Pnnm Bi$_2$O$_2$S (011) deposited on P4$_2$/mnm SnO$_2$ (110)
functional: ML-r2SCAN+rVV10 with HSE06 band edges
ΔE$_c$ (film relative to the substrate): 0.87 eV

Cmce BaB$_2$Se$_6$ (001) deposited on Pmn2$_1$ Cu$_2$CdSiS$_4$ (110), lattice match 2
functional: ML-r2SCAN+rVV10 with HSE06 band edges
ΔE$_c$ (film relative to the substrate): -0.38 eV

Cmc2$_1$ Bi$_2$GeO$_5$ (110) deposited on P$\bar{4}$m2 AlInAs$_2$ (100) [zincblende (110)]
functional: ML-r2SCAN+rVV10 with HSE06 band edges
ΔE$_c$ (film relative to the substrate): -0.39 eV

Fm$\bar{3}$m BaSe (100) deposited on P$\bar{3}$m1 SrMg$_2$N$_2$ (0001)
functional: ML-r2SCAN+rVV10 with HSE06 band edges
ΔE$_c$ (film relative to the substrate): -1.26 eV

P-3m1 MgCl2(0001) on Fm-3m TbN(100)
functional: ML-r2SCAN+rVV10 with HSE06 band edges
remark: 4f levels left out
ΔE$_c$ (film relative to the substrate): 0.63 eV

P$\bar{4}$m2 CdZnTe$_2$ (100) [zincblende (110)] deposited on Pm$\bar{3}$m KMgH$_3$ (110)
functional: ML-r2SCAN+rVV10 with HSE06 band edges
ΔE$_c$ (film relative to the substrate): -0.35 eV

F$\bar{4}$3m GaP (110) deposited on I4$_1$/amd HfSiO$_4$ (101)
functional: ML-r2SCAN+rVV10 with HSE06 band edges
ΔE$_c$ (film relative to the substrate): -2.69 eV

Pnma SrZrO3(010) on P21/c LaTaO4(100)
functional: ML-r2SCAN+rVV10 with HSE06 band edges
ΔE$_c$ (film relative to the substrate): 0.53 eV

Immm LiC(101) on P63/m Sr3GaN3(0001)
functional: ML-r2SCAN+rVV10 with HSE06 band edges
ΔE$_c$ (film relative to the substrate): 1.06 eV

Pnma GeS (100) deposited on Fm$\bar{3}$m RbBr (100)
functional: ML-r2SCAN+rVV10 with HSE06 band edges
ΔE$_c$ (film relative to the substrate): -2.01 eV

Fm$\bar{3}$m SrS (100) deposited on Fm$\bar{3}$m NaCl (100)
functional: ML-r2SCAN+rVV10 with HSE06 band edges
ΔE$_c$ (film relative to the substrate): -0.81 eV

P4/nmm BiOF (001) deposited on R3m GeTe (11$\bar{2}$0)
functional: ML-r2SCAN+rVV10 with HSE06 band edges
ΔE$_c$ (film relative to the substrate): 0.13 eV

I$\bar{4}$ ZnGa$_2$Se$_4$ (100) deposited on I$\bar{4}$2d CuGaS$_2$ (103), lattice match 3
functional: ML-r2SCAN+rVV10 with HSE06 band edges
ΔE$_c$ (film relative to the substrate): -0.33 eV

F$\bar{4}$3m InP (100) deposited on P4$_3$2$_1$2 ZnP$_2$ (001)
functional: ML-r2SCAN+rVV10 with HSE06 band edges
ΔE$_c$ (film relative to the substrate): -0.37 eV

P2$_1$/c ZrO$_2$ (110) deposited on Fm$\bar{3}$m MgSe (100)
functional: ML-r2SCAN+rVV10 with HSE06 band edges
ΔE$_c$ (film relative to the substrate): 0.12 eV

F$\bar{4}$3m ZnSe (100) deposited on R3m InSe (0001)
functional: ML-r2SCAN+rVV10 with HSE06 band edges
ΔE$_c$ (film relative to the substrate): 1.81 eV

Pnna BiNbO4(010) on Pnma SrZnO2(001)
functional: ML-r2SCAN+rVV10 with HSE06 band edges
ΔE$_c$ (film relative to the substrate): 0.04 eV

C2/c Bi$_2$Se$_3$O$_{10}$ (11$\bar{1}$) deposited on Fd$\bar{3}$m C (100)
functional: ML-r2SCAN+rVV10 with HSE06 band edges
ΔE$_c$ (film relative to the substrate): -2.06 eV

I4mm BaSrTi2O6(110) [perovskite (100)] on Fm-3m Ar(100)
functional: ML-r2SCAN+rVV10 with HSE06 band edges
ΔE$_c$ (film relative to the substrate): -2.59 eV

F$\bar{4}$3m AlP (110) deposited on R3m Sb$_2$TeSe$_2$ (0001)
functional: ML-r2SCAN+rVV10 with HSE06 band edges
ΔE$_c$ (film relative to the substrate): 1.04 eV

C2/c Lu2SiO5(10-1) on F-43m GaAs(100)
functional: ML-r2SCAN+rVV10 with HSE06 band edges
ΔE$_c$ (film relative to the substrate): 1.29 eV

I$\bar{4}$2d CdGeAs$_2$ (110) deposited on Cm InGa$_3$N$_4$ (010) [wurtzite (11-20)]
functional: ML-r2SCAN+rVV10 with HSE06 band edges
ΔE$_c$ (film relative to the substrate): -0.48 eV

F$\bar{4}$3m ZnTe (110) deposited on P$\bar{3}$m1 CaZn$_2$P$_2$ (0001)
functional: ML-r2SCAN+rVV10 with HSE06 band edges
ΔE$_c$ (film relative to the substrate): 0.17 eV

P212121 Ag2SiO3(011) on P-3m1 MgI2(0001)
functional: ML-r2SCAN+rVV10 with HSE06 band edges
ΔE$_c$ (film relative to the substrate): -0.70 eV

R3m CsGeI3(11-20) on Fm-3m MgO(100)
functional: ML-r2SCAN+rVV10 with HSE06 band edges
ΔE$_c$ (film relative to the substrate): -4.69 eV

Pm$\bar{3}$m CsCl (110) deposited on Fm$\bar{3}$m NaF (100)
functional: ML-r2SCAN+rVV10 with HSE06 band edges
ΔE$_c$ (film relative to the substrate): -0.47 eV

Cmce BaSiN$_2$ (010) deposited on P4$_1$2$_1$2 MgAs$_4$ (100)
functional: ML-r2SCAN+rVV10 with HSE06 band edges
ΔE$_c$ (film relative to the substrate): 2.49 eV

Cmc2$_1$ Mg$_2$PN$_3$ (100) deposited on I4/mmm Bi$_2$O$_2$Te (112)
functional: ML-r2SCAN+rVV10 with HSE06 band edges
ΔE$_c$ (film relative to the substrate): 4.09 eV

Fm$\bar{3}$m RbBr (110) deposited on C2/c BiVO$_4$ (010)
functional: ML-r2SCAN+rVV10 with HSE06 band edges
ΔE$_c$ (film relative to the substrate): 2.29 eV

R$\bar{3}$m NaLuS$_2$ (0001) deposited on Pnna SnWO$_4$ (010)
functional: ML-r2SCAN+rVV10 with HSE06 band edges
ΔE$_c$ (film relative to the substrate): 1.90 eV

Pa$\bar{3}$ ZnSe$_2$ (100) deposited on I4$_1$/amd TiO$_2$ (101)
functional: ML-r2SCAN+rVV10 with HSE06 band edges
ΔE$_c$ (film relative to the substrate): 0.94 eV

R$\bar{3}$m B (11$\bar{2}$0) deposited on P$\bar{3}$m1 Ag$_2$BaS$_2$ (0001)
functional: ML-r2SCAN+rVV10 with HSE06 band edges
ΔE$_c$ (film relative to the substrate): 1.73 eV